Estimates, from a fitted model

ML-estimated energy gap [eV]
Na2SiAl2S6, 4.02
CeSc<sub>0.6</sub>Zn<sub>0.4</sub>O<sub>3</sub>, 3.00
SrSb, 0.45
Tl<sub>2</sub>In<sub>0.97</sub>Na<sub>0.03</sub>GaSe<sub>4</sub>, 1.58
Ho1 K1 O4 Ti1 (P4/nmm), 3.90
CuSbPdS<sub>1.77</sub>Se<sub>1.23</sub> (Pmn2<sub>1</sub>, orthorhombic), 0.83
Ca<sub>2</sub>NdAsO<sub>6</sub>, 4.53
RbNb<sub>0.06</sub>Mn<sub>0.94</sub>C<sub>3</sub>N<sub>3</sub>, 2.88
Ba3Ag8Ge3As2S16, 2.20
Cs<sub>2</sub>AgSnSe<sub>4</sub>, 1.75
Gd<sub>2</sub>Se<sub>0.75</sub>O<sub>2.25</sub>, 3.63
Sr<sub>2.75</sub>Ba<sub>0.25</sub>SiO<sub>5</sub>, 5.76
Li<sub>1.56</sub>Cu<sub>0.44</sub>ZnSnS<sub>4</sub>, 2.10
Mg<sub>3</sub>(O<sub>25</sub>N<sub>4</sub>)<sub>2</sub>, 3.84
NdScO<sub>2.9</sub>Se<sub>0.1</sub>, 4.82
Al<sub>2</sub>Cd<sub>4</sub>Ga<sub>4</sub>S<sub>13</sub>, 3.48